# Predictions of a model fitted to DFT

Within ML-r²SCAN+U, Zn₂CoV₂O₈ in Cmce is found to have a mean electron mass of 5.7 electron masses.